Approximate values from a learned model for known or invented materials (not simulated directly):

MoRh3In2 [P4/mmm] | ML-r2SCAN | transverse sound speed 2.8 km/s
Ge9 Li1 Sr2 V5 [P1̄] | ML-r2SCAN | transverse sound speed 3.1 km/s
B2 Ni1 O6 Zr1 [R3̄] | ML-r2SCAN+U | transverse sound speed 4.3 km/s
HfCrFe2Ir2Al2 [P-4m2] | ML-r2SCAN | transverse sound speed 2.8 km/s